Formula, Method, Remark, Result
"LaAl0.75In0.25O3/KTaO3 heterostructure, pseudomorphic on SrTiO3(001)", an ML model of a dielectric-dependent hybrid+SOC, this method failed a lab check, VBM of LaAl0.75In0.25O3 relative to KTaO3 0.14 eV
"β-Al0.75In0.25GaO3/β-Al0.75In0.5Ga0.75O3 heterostructure, pseudomorphic on β-AlIn0.5Ga0.5O3(001)", an ML model of a dielectric-dependent hybrid+SOC, this method failed a lab check, VBM of β-Al0.75In0.25GaO3 relative to β-Al0.75In0.5Ga0.75O3 -0.07 eV
LaScO3/NaSbO3 on Ba0.5Ca0.5Zr0.5Hf0.5O3(001), an ML model of a dielectric-dependent hybrid+SOC, this method failed a lab check, VBM of LaScO3 relative to NaSbO3 0.35 eV
"β-AlGaO3/β-Al1.5Ga0.5O3 heterostructure, pseudomorphic on β-Ga2O3(−201)", an ML model of a dielectric-dependent hybrid+SOC, this method failed a lab check, VBM of β-AlGaO3 relative to β-Al1.5Ga0.5O3 0.18 eV
"β-Al1.25Ga0.75O3/β-Al0.75In0.5Ga0.75O3 heterostructure, pseudomorphic on β-Al1.25Ga0.75O3(010)", an ML model of a dielectric-dependent hybrid+SOC, this method failed a lab check, VBM of β-Al1.25Ga0.75O3 relative to β-Al0.75In0.5Ga0.75O3 -0.21 eV
BaZr0.25Ge0.75O3/PbHf0.25Ti0.75O3 on YLuO3(001), an ML model of a dielectric-dependent hybrid+SOC, this method failed a lab check, VBM of BaZr0.25Ge0.75O3 relative to PbHf0.25Ti0.75O3 -0.98 eV
β-Al0.5In0.5GaO3/β-Al0.5In0.25Ga1.25O3 on β-AlGaO3(001), an ML model of a dielectric-dependent hybrid+SOC, this method failed a lab check, VBM of β-Al0.5In0.5GaO3 relative to β-Al0.5In0.25Ga1.25O3 0.20 eV
BaSnO3/YSc0.5In0.5O3 on KTa0.5Sb0.5O3(001), an ML model of a dielectric-dependent hybrid+SOC, this method failed a lab check, VBM of BaSnO3 relative to YSc0.5In0.5O3 -0.62 eV
"β-Al1.5In0.5O3/β-Al0.75Ga1.25O3 heterostructure, pseudomorphic on β-AlIn0.25Ga0.75O3(010)", an ML model of a dielectric-dependent hybrid+SOC, this method failed a lab check, VBM of β-Al1.5In0.5O3 relative to β-Al0.75Ga1.25O3 -0.27 eV
"La0.5Bi0.5LuO3/PbSnO3 heterostructure, pseudomorphic on Ba0.5Pb0.5TiO3(001)", an ML model of a dielectric-dependent hybrid+SOC, this method failed a lab check, VBM of La0.5Bi0.5LuO3 relative to PbSnO3 0.55 eV
"CaTiO3/PbTiO3 heterostructure, pseudomorphic on LaAl0.5Ga0.5O3(001)", an ML model of a dielectric-dependent hybrid+SOC, this method failed a lab check, VBM of CaTiO3 relative to PbTiO3 -1.32 eV
"Sr0.5Pb0.5Zr0.75Ti0.25O3/KTa0.75Nb0.25O3 heterostructure, pseudomorphic on SrTiO3(001)", an ML model of a dielectric-dependent hybrid+SOC, this method failed a lab check, VBM of Sr0.5Pb0.5Zr0.75Ti0.25O3 relative to KTa0.75Nb0.25O3 1.24 eV
"SrSnO3/Ba0.5Pb0.5Hf0.75Ti0.25O3 heterostructure, pseudomorphic on SrSnO3(001)", an ML model of a dielectric-dependent hybrid+SOC, this method failed a lab check, VBM of SrSnO3 relative to Ba0.5Pb0.5Hf0.75Ti0.25O3 -1.21 eV
"Ca0.5Pb0.5HfO3/K0.5Ag0.5Ta0.75Sb0.25O3 heterostructure, pseudomorphic on KNbO3(001)", an ML model of a dielectric-dependent hybrid+SOC, this method failed a lab check, VBM of Ca0.5Pb0.5HfO3 relative to K0.5Ag0.5Ta0.75Sb0.25O3 1.08 eV
"PbSnO3/LaYO3 heterostructure, pseudomorphic on PrScO3(001)", an ML model of a dielectric-dependent hybrid+SOC, this method failed a lab check, VBM of PbSnO3 relative to LaYO3 0.52 eV
BiScO3/K0.5Na0.5SbO3 on BiAl0.25Sc0.75O3(001), an ML model of a dielectric-dependent hybrid+SOC, this method failed a lab check, VBM of BiScO3 relative to K0.5Na0.5SbO3 1.45 eV